Surrogate-model predictions

| crystal | system | functional | binding energy for all-neutral constituents [eV] |
|---|---|---|---|
| antiferrodistortive SrTiO3 | complex of substitutional Y on the Ti site and Hf on the Ti sublattice at nearest-neighbour separation | surrogate HSE06 | -0.19 |